La2CrSbO7 (Imma, orthorhombic), 300 K by ML-r²SCAN+U -> Λ_median of heat-carrying phonons 38 nm
Hf3NbNiB3Pd2 (I-4m2, tetragonal) by ML-r2SCAN -> L* value 76.4
Y-Al-Sn-Mo compound YAl26Sn3Mo10 (Cmcm, orthorhombic) by ML-r2SCAN -> Im ε_inter at ħω = 1 eV 18.8
Ir4NbRh (Cmmm) by ML-r2SCAN -> N(EF) 0.640 per eV per atom